Surrogate-model predictions for possibly hypothetical materials (not first-principles results):

Rh2 W1 Zn1(221) surface (P4/mmm, tetragonal) / ML-DFT-r2SCAN / E_surf: 2.54 J m⁻²
interface of In₀.₂₅Al₀.₁₈₇₅Ga₀.₅₆₂₅As with InAlP (In fraction 0.9375) on a (001) InP substrate / ML-HSE06 + SOC (remark: this method failed a lab check) / conduction band step from In₀.₂₅Al₀.₁₈₇₅Ga₀.₅₆₂₅As to In₀.₉₃₇₅Al₀.₀₆₂₅P: 0.11 eV
Ga2TeSe2 (I41md), Ga and Te on each other's sites, charge: 0 / ML-r2SCAN+rVV10 / site-exchange energy for two neighboring atoms: 4.17 eV
Co1 Ga6 La1(110) surface (P4/mmm, tetragonal) / ML-DFT-r2SCAN / vacuum work function: 4.11 eV
Au1 Ca2 Mg4 Si3 (P4̄m2, tetragonal) / ML-DFT-r2SCAN / intraband plasma frequency: 3.76 eV
Cu6 O30 V1 Zr11 (P1, triclinic) / ML-r2SCAN+U / formation energy per atom: -2.91 eV/atom
Ba1 Ca1 Ge1 O4 (P3, trigonal) / ML-DFT-r2SCAN / static dielectric constant κ: 12.1
Ti₃Ge (101)/Sb₂S₃ (100) / ML-r2SCAN+rVV10 with HSE06 band edges (remark: this method failed a lab check) / Schottky barrier height for electrons: 0.67 eV
Mg3 N3 Y1 (P4/mmm, tetragonal) / ML-DFT-r2SCAN / static dielectric constant κ: 27.6
Fe3Si on InP(001) / ML-r2SCAN with HSE06 band edges (remark: this method failed a lab check) / Schottky barrier height for electrons: 0.31 eV
Au2 C1 Ti2(0001) surface (P3̄m1, trigonal) / ML-DFT-r2SCAN / E_surf: 0.89 J m⁻²
TiN (100)/Cu₂O (111) / ML-r2SCAN+rVV10 (remark: this method failed a lab check) / separation work: 1.81 J m⁻²
W (P63/mmc), dilute Pt solute / ML-DFT-r2SCAN / dissolution energy from the elemental solute: 0.34 eV
largely disordered SrHf electrode on HfO₂ / ML-DFT-r2SCAN (remark: a learned potential made the glass; this method failed a lab check) / WF_eff: 3.30 eV
RuGa₂ (111) deposited on Ge (111), lattice match 3 / ML-r2SCAN+rVV10 with HSE06 band edges / valence band step from Ge to RuGa₂: 0.24 eV
Ge2 Pd7 Zr1 (I4/mmm, tetragonal) / ML-DFT-r2SCAN / estimated bandgap energy: 0.00 eV
ZnWO₄ (010)/HfSe₃ (001) / ML-r2SCAN+rVV10 (remark: this method failed a lab check) / separation work: 0.35 J m⁻²
amorphous La0.45In0.38Si0.17Ox / ML-r2SCAN+rVV10 (remark: a learned potential made the glass) / density (d): 5.94 g/cc
Cr1 La1 Se3 (Pnma, orthorhombic) / ML-G0W0 with spin-orbit coupling / estimated bandgap energy: 0.74 eV
Fe1 O1 S1 Sr1 (P2₁/m, monoclinic), V(O) defect / ML-r2SCAN with HSE06 band edges (remark: further charges may be stable) / (+1/0) thermodynamic transition level above the valence band edge: 1.05 eV
Mg1 Se1 (F4̄3m, cubic), Hᵢ defect, in the growth that favours it most / ML-r2SCAN with HSE06 band edges (remark: further charges may be stable) / formation energy (E_F = E_g/2): 2.02 eV
Cr15 O24 Sc1 (R3̄, rhombohedral) / ML-r2SCAN+U / K_0: 226 GPa
Al (I4₁/amd, tetragonal), dilute-limit Ru incorporation / ML-DFT-r2SCAN / dissolution energy from the elemental solute: -1.92 eV
VSe₂/1L-GeSe / ML-r2SCAN+rVV10 with HSE06 band edges (remark: this method failed a lab check) / Schottky barrier height for electrons: 1.68 eV
amorphous Zn47Sn33Si10Ge10 oxide / ML-r2SCAN with HSE06's shift (remark: a learned potential made the glass; this method failed a lab check) / estimated optical band gap E_g from the Tauc plot: 2.68 eV
Hf₂N₂S (0001) deposited on BaB₂Se₆ (001) / ML-r2SCAN+rVV10 with HSE06 band edges / valence band step from BaB₂Se₆ to Hf₂N₂S: 0.25 eV
Be2 F6 Mg1 (Pna2₁, orthorhombic) / ML-DFT-HSE06 / estimated bandgap energy: 10.09 eV
amorphous germanium-silicon-selenium-sulfur (39 at.% Ge, 10 at.% Si, 22 at.% Se and 29 at.% S) / ML-r2SCAN+rVV10 (remark: a learned potential made the glass) / density (d): 3.77 g/cc
interface of PbZr₀.₅Ti₀.₅O₃ with SrTiO₃ on a (001) CaSnO₃ substrate / an ML model of a dielectric-dependent hybrid + SOC (remark: this method failed a lab check) / conduction band step from PbZr₀.₅Ti₀.₅O₃ to SrTiO₃: -0.39 eV
Dy1 In1 S2 (P6₃/mmc, hexagonal) / ML-DFT-r2SCAN (remark: without LO-TO splitting) / ω_max(Γ): 298 cm-1
C1 Hf2(101̄1) surface (P6₃mc, hexagonal) / ML-DFT-r2SCAN / E_surf: 2.25 J m⁻²
Dy3 Ge1 In1 Ni3 Ru3 (I4̄2m, tetragonal) / ML-DFT-r2SCAN / intrinsic resistivity at 300 K: 51 μΩ·cm